A fitted model's guesses for known or invented materials (not calculations):

With ML-DFT-r2SCAN, we obtain for a neutral N vacancy in Ti3WN6 (C2/m) (N-rich) an E_f of 0.9 eV. Calculations on the CrRh–ZrO2 interface with ML-DFT-r2SCAN (remark: a learned potential made the glass) yield an unrelaxed W_ad of 2.6 J m⁻². Calculations on Ba2CuInS4 (P4332) with ML-DFT-r2SCAN yield a high-frequency dielectric constant ε_∞ (r2SCAN) of 5.8. With ML-PBEsol+SOC, we obtain for HfV3S8 (#124) an intrinsic resistivity at 300 K of 138 μΩ·cm. Calculations on InMg2 (#225) with ML-DFT-r2SCAN yield an intrinsic resistivity at 300 K of 9 μΩ·cm. With ML-DFT-r2SCAN, we obtain for HfFe6Zn6 (Immm) a plasma frequency ω_p of 3.6 eV. With ML-DFT-r2SCAN, we obtain for Sr2Au3Ir4Sb (#38) a predicted band gap of 0.0 eV. With ML-r2SCAN with HSE06 band edges, we obtain for Nb3In in contact with α-Ga2O3(0001) (remark: this method failed a lab check) a Schottky barrier height for electrons of 0.6 eV.